Estimates for ideal, clean interfaces

With surrogate r2SCAN+rVV10, we obtain for Cu$_{2}$GeSe$_{3}$(010) [Cc] deposited on YScO$_{3}$(100) [Pnma] a work of separation of 1.16 J/m².
Calculations on Co(111) [Fm-3m] deposited on SnF$_{3}$(100) [Fm-3m] with surrogate r2SCAN+rVV10 (remark: this method failed a lab check: work of separation) yield a work of separation of 0.46 J/m².
Calculations on CoAl(110) [Pm-3m] deposited on ZrPtGe(100) [Pnma] with surrogate r2SCAN+rVV10 yield a work of separation of 3.65 J/m².
With surrogate r2SCAN+rVV10, we obtain for I4/mmm NbPd3(112) on Fm-3m ThN(100) a work of separation of 2.72 J/m².
With surrogate r2SCAN+rVV10, we obtain for Ti$_{2}$AlC(0001) [P6$_{3}$/mmc] deposited on Ti$_{3}$InN(110) [Pm-3m] a work of separation of 3.71 J/m².
Calculations on HoTl(100) [Pm-3m] deposited on Ti$_{5}$Te$_{4}$(110) [I4/m] with surrogate r2SCAN+rVV10 yield a work of separation of 1.75 J/m².
With surrogate r2SCAN+rVV10, we obtain for W(110) [Im-3m] deposited on RbAu(100) [Pm-3m] (remark: this method failed a lab check: work of separation) a work of separation of 1.63 J/m².
Calculations on LaPb$_{3}$(111) [Pm-3m] deposited on RbYS$_{2}$(0001) [R-3m] with surrogate r2SCAN+rVV10 (remark: this method failed a lab check: work of separation) yield a work of separation of 0.24 J/m².
Calculations on Pm-3m RuAl(110) on P6/mmm MgB2(10-11) with surrogate r2SCAN+rVV10 yield a work of separation of 3.74 J/m².
With surrogate r2SCAN+rVV10, we obtain for TaN(10-10) [P-62m] deposited on NbSe$_{2}$(0001) [P6$_{3}$/mmc] a work of separation of 2.25 J/m².
With surrogate r2SCAN+rVV10, we obtain for Ga$_{2}$Te$_{5}$(100) [I4/m] deposited on Ba$_{2}$PCl(0001) [R-3m] a work of separation of 0.43 J/m².
With surrogate r2SCAN+rVV10, we obtain for Al(001) on SrO(110) (rock salt structure) (remark: this method failed a lab check: a work of adhesion's change between two substrates) a work of separation of 1.6 J/m².